Estimates for ideal, clean interfaces

estimated r2SCAN+rVV10 predicts that I41/amd Mo2N(100) on a P4/mmm TaRu(111) substrate has a work of separation of 4.35 J m⁻².

estimated r2SCAN+rVV10 predicts that Fm-3m TiN(100) on a Pm-3m ScPt(110) substrate has a work of separation of 1.73 J m⁻².

estimated r2SCAN+rVV10 gives P6/mmm CoSn(10-10) on a P-3m1 HfSe2(0001) substrate (remark: this method failed a lab check: work of separation) a work of separation of 0.86 J m⁻².

estimated r2SCAN+rVV10 predicts that Fm-3m Co2FeAl(100) on a Fm-3m Ir(110) substrate has a work of separation of 5.17 J m⁻².

estimated r2SCAN+rVV10 predicts that Fm-3m NaBr(100) on a R-3m Ba2NF(01-12) substrate has a work of separation of 0.27 J m⁻².

estimated r2SCAN+rVV10 predicts that P4/mbm YB4(100) on Pnma PdGe(011) has a work of separation of 2.22 J m⁻².

estimated r2SCAN+rVV10 gives Pa-3 PtAs2(110) on a F-43m CdSe(110) substrate a work of separation of 1.02 J m⁻².

estimated r2SCAN+rVV10 gives P63/mmc Hf(0001) on an I-42d CuGaS2(101) substrate (remark: this method failed a lab check: work of separation) a work of separation of 2.66 J m⁻².

estimated r2SCAN+rVV10 predicts that P63/mmc Sr(10-10) on Fm-3m LiI(110) (remark: this method failed a lab check: work of separation) has a work of separation of 0.36 J m⁻².

estimated r2SCAN+rVV10 predicts that Fm-3m Rh2P(110) on a Fm-3m NaF(100) substrate (remark: this method failed a lab check: work of separation) has a work of separation of 0.32 J m⁻².

estimated r2SCAN+rVV10 predicts that Fm-3m TiN(100) on a Fm-3m SrPo(100) substrate (remark: this method failed a lab check: work of separation) has a work of separation of 0.59 J m⁻².

estimated r2SCAN+rVV10 gives Pmmn TaNi3(010) on P6/mmm NbAu2(10-10) a work of separation of 5.52 J m⁻².